# Machine-learning estimates (not first-principles results)

CH2BrAg (#4) by ML-HSE06 => estimated lowest direct bandgap 3.72 eV